These calculated values have been blurred a little, so none is exact

| Crystal | Symmetry | System | Theory | Remark | Result |
|---|---|---|---|---|---|
| gallium mononitride | - | Nᵢ-Sc_Ga complex | approximate HSE06 | - | transition level ε(-1/0) measured down from the CBM 1.21 eV |
| 4H-carborundum | - | Mg_Si-Ga_Si complex | approximate HSE06 | - | transition level ε(-2/-1) measured from the VBM 0.78 eV |
| bixbyite diindium trioxide | Ia3̄ | Ge hopping between interstitial positions, doubly positive | approximate r2SCAN | - | migration energy (Em) for three-dimensional transport 1.36 eV |
| monoclinic HfO2 | P21/c | Lu on Hf's site next to Sc on Hf's site | approximate HSE06 | - | binding energy Eb for (Lu_Hf–Sc_Hf)′′ formed from Lu_Hf′ + Sc_Hf′ (positive means attraction) -0.11 eV |
| sapphire (aluminum(III) oxide) | - | N_O-C_Al complex | approximate HSE06 | C_Al–N_O(+4) has rearranged away from the named sites | transition level ε(0/+4) measured from the VBM 1.91 eV |
| hexagonal lanthanum sesquioxide | - | V_La-Hf_La complex | approximate HSE06 | Hf_La–v_La(-4) may not be converged | binding energy Eb for EF at the CBM (positive means attraction) 0.2 eV |
| monoclinic zirconium(IV) oxide | - | Nb_Zr-F_O complex | approximate HSE06 | - | binding energy Eb for EF at the CBM (positive means attraction) 0.03 eV |
| germanium | - | V_Ge-In_Ge complex | approximate HSE06 | - | binding energy Eb for (In_Ge–V_Ge)′ formed from In_Ge′ + V_Ge× (positive means attraction) 1.51 eV |